bcc V, Pt in dilute solid solution
functional: ML-r²SCAN
impurity solution energy relative to its pure element: -2.25 eV